{"compound": "Mn4AuP", "space_group": "P4/mcc, tetragonal", "method": "ML-r²SCAN", "ratio of bulk to shear moduli (K/G)": 1.72}
{"compound": "Ag3Nb3Ir2", "space_group": "R32, rhombohedral", "method": "ML-r²SCAN", "ratio of bulk to shear moduli (K/G)": 3.07}
{"compound": "GdNi6TePd4Au", "space_group": "I4/mmm, tetragonal", "method": "ML-r²SCAN", "ratio of bulk to shear moduli (K/G)": 2.94}
{"compound": "Bi3W4P3S8", "space_group": "P1, triclinic", "method": "ML-r2SCAN+rVV10", "ratio of bulk to shear moduli (K/G)": 1.69}
{"compound": "As2MnF12", "space_group": "P1, triclinic", "method": "ML-r2SCAN+U", "ratio of bulk to shear moduli (K/G)": 1.88}
{"compound": "Sc3Ca2", "space_group": "P4/mbm", "method": "ML-r²SCAN", "ratio of bulk to shear moduli (K/G)": 1.76}
{"compound": "Zr2Pt3AuSi4", "space_group": "P-4m2, tetragonal", "method": "ML-r²SCAN", "ratio of bulk to shear moduli (K/G)": 2.93}
{"compound": "VPt3Ga", "space_group": "C2/c, monoclinic", "method": "ML-r²SCAN", "ratio of bulk to shear moduli (K/G)": 2.76}
{"compound": "Pb2BiIn3S8", "space_group": "C2/m, monoclinic", "method": "ML-r²SCAN", "ratio of bulk to shear moduli (K/G)": 2.39}
{"compound": "Mg3Ag3SbP2", "space_group": "P-62m, hexagonal", "method": "ML-r²SCAN", "ratio of bulk to shear moduli (K/G)": 2.34}
{"compound": "Sr5Sc2AlZn4Pt4", "space_group": "F-43m", "method": "ML-r²SCAN", "ratio of bulk to shear moduli (K/G)": 2.91}
{"compound": "CsNiBP2O8", "space_group": "P-1", "method": "ML-r²SCAN", "ratio of bulk to shear moduli (K/G)": 1.65}
{"compound": "Ca2CoRuSn4", "space_group": "Amm2", "method": "ML-r²SCAN", "ratio of bulk to shear moduli (K/G)": 1.77}
{"compound": "ScTi4Pt5", "space_group": "P4/mmm, tetragonal", "method": "ML-r²SCAN", "ratio of bulk to shear moduli (K/G)": 2.29}
{"compound": "In7ZrV8O32", "space_group": "C2/m, monoclinic", "method": "ML-r²SCAN", "ratio of bulk to shear moduli (K/G)": 2.76}
{"compound": "CaScSe2", "space_group": "P4/mmm, tetragonal", "method": "ML-r2SCAN+rVV10", "ratio of bulk to shear moduli (K/G)": 1.51}
{"compound": "HfSiIr3S3", "space_group": "P4/mmm, tetragonal", "method": "ML-r²SCAN", "ratio of bulk to shear moduli (K/G)": 2.31}
{"compound": "Ta2Mg3Zr", "space_group": "P4/mmm", "method": "ML-r²SCAN", "ratio of bulk to shear moduli (K/G)": 1.78}
{"compound": "MnIn2Bi2BTe4", "space_group": "P213, cubic", "method": "ML-r2SCAN+rVV10", "ratio of bulk to shear moduli (K/G)": 2.04}
{"compound": "HfAgRhPd", "space_group": "Pmmm, orthorhombic", "method": "ML-r²SCAN", "ratio of bulk to shear moduli (K/G)": 2.26}
{"compound": "SrSe3", "space_group": "P21, monoclinic", "method": "ML-r2SCAN+rVV10", "ratio of bulk to shear moduli (K/G)": 2.19}
{"compound": "FrBaSnAu3S4", "space_group": "P-1, triclinic", "method": "ML-r2SCAN+rVV10", "ratio of bulk to shear moduli (K/G)": 2.77}
{"compound": "Nb2SiAs3", "space_group": "P-4m2", "method": "ML-r²SCAN", "ratio of bulk to shear moduli (K/G)": 1.73}
{"compound": "ScCe2TiN4", "space_group": "P2/m, monoclinic", "method": "ML-r²SCAN", "ratio of bulk to shear moduli (K/G)": 1.56}